CuAlOS [Cc, monoclinic] was studied in ML-r²SCAN, where its largest energy harvesting figure of merit e31,f²/ε equals 3.0 GPa.